Zn3Cu3As2O8 (space group P-3m1) | ML-DFT-HSE06 | estimated band gap: 0.24 eV
HfGe2O6 (space group C2/m) | ML-DFT-HSE06 | estimated band gap: 5.48 eV
PuTe2 (plutonium ditelluride) (space group Immm) | ML-HSE06 with spin-orbit coupling | estimated band gap: 0.00 eV
Na2Th(PO4)2 (space group P21/c) | ML-DFT-HSE06 | estimated band gap: 7.09 eV
Li3(AsCl6)Cl6 (space group P-1) | ML-DFT-HSE06 | estimated band gap: 2.62 eV
TlHg2InBr4 (space group P1) | ML-DFT-HSE06 | estimated band gap: 2.29 eV
RaAl2F8 (space group C2/m) | ML-DFT-HSE06 | estimated band gap: 9.56 eV
SrCaU2O8 (space group R-3m) | ML-evGW0 | estimated band gap: 4.22 eV